Surrogate-model predictions

I4/mmm Pt2Si(112) on Pm-3m NdHg(100) by ML-estimated r2SCAN+rVV10 => work of separation 3.3 J/m²
cubic YSe(100) with a cubic ZrIr3(100) overlayer by ML-estimated r2SCAN+rVV10 => work of separation 3.48 J/m²
D03 LaMg3(111) with a tetragonal NbPd3(101) overlayer by ML-estimated r2SCAN+rVV10 => work of separation 3.52 J/m²
Immm Sr2PdO3(101) on Pnma SnS(100) by ML-estimated r2SCAN+rVV10 => work of separation 0.86 J/m²
tetragonal SmSF(001) with an α-NdB3O6(10-1) overlayer by ML-estimated r2SCAN+rVV10 => work of separation 0.55 J/m²
cubic Laves phase NdPt2(111) with a cubic LaRu2(111) overlayer by ML-estimated r2SCAN+rVV10 => work of separation 3.72 J/m²
antiferroelectric PbZrO3(001) with a chalcopyrite MgGeP2(101) overlayer by ML-estimated r2SCAN+rVV10 => work of separation 1.22 J/m²
tetragonal Ti5Se4(110) with a tetragonal Ti5Si4(101) overlayer by ML-estimated r2SCAN+rVV10 => work of separation 1.63 J/m²
chalcopyrite MgGeAs2(110) with a hexagonal Zr5Al3C(10-10) overlayer by ML-estimated r2SCAN+rVV10 (remark: this method failed a lab check: work of separation) => work of separation 2.21 J/m²
tetragonal CuAlS2(101) with a monoclinic ZrSe3(001) overlayer by ML-estimated r2SCAN+rVV10 => work of separation 0.29 J/m²
cubic BeSe(110) with a rhombohedral perovskite LaCuO3(01-12) overlayer by ML-estimated r2SCAN+rVV10 (remark: this method failed a lab check: work of separation) => work of separation 1.79 J/m²
chalcopyrite-type CuPN2(101) with a tetragonal Sr2TiO4(001) overlayer by ML-estimated r2SCAN+rVV10 => work of separation 1.48 J/m²
Fm-3m TbTe(100) on Pm-3m LaMg(100) by ML-estimated r2SCAN+rVV10 => work of separation 1.19 J/m²
Fd-3m ScNi2(100) on F-43m CdTe(110) by ML-estimated r2SCAN+rVV10 (remark: this method failed a lab check: work of separation) => work of separation 1.78 J/m²
Pm-3m BaMoO3(100) on Pca21 Bi2MoO6(110) by ML-estimated r2SCAN+rVV10 (remark: this method failed a lab check: work of separation) => work of separation 1.51 J/m²
A15 Nb3Au(110) with a monoclinic Ta2Te3(20-1) overlayer by ML-estimated r2SCAN+rVV10 => work of separation 1.72 J/m²
cubic Na2S(111) with a rhombohedral Sr3P2O8(0001) overlayer by ML-estimated r2SCAN+rVV10 => work of separation 0.63 J/m²
cubic ZnS(110) with a tetragonal LaOCl(001) overlayer by ML-estimated r2SCAN+rVV10 => work of separation 0.22 J/m²
hexagonal CdSe(0001)A with a CsCl-type HoRh(111) overlayer by ML-estimated r2SCAN+rVV10 (remark: this method failed a lab check: work of separation) => work of separation 2.04 J/m²
hexagonal TiSe(10-10) with a hexagonal Be(0001) overlayer by ML-estimated r2SCAN+rVV10 => work of separation 1.19 J/m²
tetragonal SrGa4(112) with a CrB-type TaB(010) overlayer by ML-estimated r2SCAN+rVV10 => work of separation 3.71 J/m²
CaCu5-type ThIr5(0001) with a cubic LaZn(110) overlayer by ML-estimated r2SCAN+rVV10 => work of separation 4.43 J/m²
tetragonal TiGa3(112) with an orthorhombic CoGe2(201) overlayer by ML-estimated r2SCAN+rVV10 => work of separation 2.32 J/m²
P21/m HfSe3(001) on Cmcm DyCl3(021) by ML-estimated r2SCAN+rVV10 => work of separation 0.14 J/m²